Estimates, from a fitted model

For each compound: ML-estimated static dielectric constant ε(0); ML-estimated formation enthalpy per atom [eV/atom]; ML-estimated thermal conductivity λ [W/(m K)]
GaRuS4, 12.9 -0.63 7.5
Ba2LaO6Ta [C2/m], 38.7 -3.4 1.74
K3Zn2SbO6, 10.5 -1.8 1.89
Ba2InNb0.96Ta0.04Mo0.02O6.06, 31.0 -2.9 3.67
KSe2Cl5, 7.4 -0.9 0.85
GdTiSbO6, 20.1 -2.9 4.54
Ba2ErTaO6, 32.5 -3.5 3.26
KNi2C5N5, 4.53 0.09 3.06
Ca10Ge15.94Si0.06B6O51, 10.6 -2.5 2.38
Cd3.2Zn0.8B6O13, 7.8 -2.3 5.5
Cs2I6Pb, 9.5 -1.1 0.329
DyTaTiS6, 43.8 -1.5 1.69
Yb0.49Y0.51VO4, 11.1 -3.2 5.2
Ba2TbNb0.9Pr0.1Ce0.018O6.036, 40.4 -3.4 2.15
Sr3MgSb2O9 [P-3m1], 16.6 -2.7 2.95
YTiNbO6, 25.2 -3.4 2.52